A neutral missing strontium atom (VSr) in TbSr2SiO6 [P2_1/c] (Sr-rich conditions) was studied in ML-DFT-r2SCAN, where its formation energy equals 8.48 eV.

Within ML-DFT-r2SCAN, a neutral missing cesium atom (VCs) in Rh5CsS8 [C2/m] (Cs-rich conditions) is found to have a formation energy of 2.89 eV.

A neutral Bi vacancy in La3Pd2Bi3 [R3] (Bi-rich) was studied in ML-DFT-r2SCAN, where its formation energy equals 2.72 eV.

A neutral O vacancy in Na2CdGeO4 [Pc] (O-rich) was studied in ML-DFT-r2SCAN, where its formation energy equals 3.79 eV.

Within ML-DFT-r2SCAN, a neutral P vacancy in RaCaMgP2 [Cc] (P-rich) is found to have a formation energy of 3.67 eV.

A neutral missing scandium atom (VSc) in strontium scandate [Pnma] (Sc-rich conditions) was studied in ML-DFT-r2SCAN, where its formation energy equals 13.41 eV.

A neutral missing thallium atom (VTl) in Tl3Nb3Hf5 [R-3c] (Tl-rich conditions) was studied in ML-DFT-r2SCAN, where its formation energy equals 2.54 eV.

Within ML-DFT-r2SCAN, a neutral missing gold atom (VAu) in Au3Rh2Ba8 [C2/m] (Au-rich conditions) is found to have a formation energy of 1.14 eV.